compound  symmetry  case  theory  remark  (0/-) charge transition level above the VBM [eV]
triclinic K2GeSe3  P-1  Sb substituting for Ge  ML-HSE06  further charges may be stable  1.6
monoclinic Ga2S3  Cc  P substituting for S  ML-HSE06  further charges may be stable  0.8
CaAgLaS3  P21/m  Br on S's site  ML-r2SCAN with HSE06 band edges  further charges may be stable  2.0
LuNbO4  P2/c  Ti on Nb's site  ML-r2SCAN with HSE06 band edges  further charges may be stable  1.0